Approximate values from a learned model for real and hypothetical materials (not first-principles results)

ML-r2SCAN+rVV10 run on C6Li4Ag2N4 (space group P21/c) finished: modulus of elasticity in shear = 20.0 GPa
ML-r2SCAN+rVV10 run on K2HgGeSe4 (space group #121) finished: hole effective mass = 1.13 m₀
ML-r2SCAN+rVV10 with HSE06 band edges run on cubic SiC2N4(110)/trigonal MgBr2(0001) interface finished: valence-band edge of SiC2N4 above that of MgBr2 = 0.24 eV
ML-r2SCAN+rVV10 run on orthorhombic SrCO3(001) on an orthorhombic NiFe2O4(011) [spinel (111)] substrate, lattice match 3 (remark: this method failed a lab check) finished: work of interfacial separation = 1.03 J/m^2
ML-r2SCAN+rVV10 run on B2 YAg(100) on a tetragonal FePt(001) substrate (remark: this method failed a lab check) finished: work of interfacial separation = 4.29 J/m^2
ML-r²SCAN run on Ba7Y7Ga9MoO33 (space group P21/c) finished: formation enthalpy = -2.92 eV per atom
ML-r²SCAN run on amorphous Si0.5Y0.36Al0.14O1.75 (remark: a learned potential made the glass) finished: zero-frequency dielectric constant = 9.2
ML-r²SCAN run on BaMg2H6 (space group #123) finished: ε_inf = 3.90
ML-r²SCAN run on Tc6HgPb (space group #190) finished: formation enthalpy = 0.20 eV per atom
ML-r²SCAN run on Al2TiMoO8 (space group #65), (112)-oriented surface, from the bulk band edges finished: IP = 7.49 eV
an ML model of a dielectric-dependent hybrid+SOC run on La0.5Bi0.5ScO3/KTaO3 on Sr0.5Pb0.5HfO3(001) (remark: this method failed a lab check) finished: conduction-band edge of KTaO3 above that of La0.5Bi0.5ScO3 = -0.92 eV
ML-r2SCAN+U run on GdSn2O4 (space group #15) finished: conduction-band effective mass = 0.81 m₀
ML-HSE run on Cs2HgPdF6 (space group #9) finished: estimated E_g = 3.06 eV
ML-r2SCAN+rVV10 run on monoclinic NbAs2(10-1) on an orthorhombic Ru4Si3(001) substrate (remark: this method failed a lab check) finished: work of interfacial separation = 2.29 J/m^2
ML-r2SCAN+rVV10 run on LiCoS2 (space group #164), (01-12)-oriented surface, from the bulk band edges finished: IP = 5.28 eV
ML-r2SCAN+rVV10 with HSE06 band edges run on PbI2 monolayer/TiN(100) (remark: this method failed a lab check) finished: barrier height Φ_Bn = -0.59 eV
ML-HSE06+SOC run on Ga0.75In0.25As/GaP0.6875As0.3125 heterostructure on a (110) In0.482Al0.518As substrate (remark: this method failed a lab check) finished: valence-band edge of In0.25Ga0.75As above that of GaAs0.3125P0.6875 = 0.10 eV
ML-r2SCAN+rVV10 with HSE06 band edges run on cubic KMgF3(100)/cubic ErNiSb(110) interface (remark: 4f levels left out) finished: valence-band edge of KMgF3 above that of ErNiSb = -6.90 eV
ML-r²SCAN run on amorphous Si69Ag31 oxide (remark: a learned potential made the glass) finished: zero-frequency dielectric constant = 6.49
ML-r2SCAN and r2SCAN+rVV10 run on Cs3AuO (space group #221) finished: low-frequency dielectric constant = 12.5
ML-HSE run on Ni2MnGeO6 (space group #146) finished: estimated E_g = 2.73 eV
ML-r2SCAN, quasi-harmonic to first order run on Na2Zn5Ga3BO12 (space group #164) finished: mean linear thermal expansion coefficient at room temperature from r2SCAN = 6.2 10⁻⁶/K
ML-r²SCAN run on Ba30Ga4Ru3O39 (space group #8) finished: hole effective mass = 21.9 m₀
ML-r²SCAN run on Sb5Se (space group #12), (100)-oriented surface finished: E_ads(H) from r2SCAN = 0.36 eV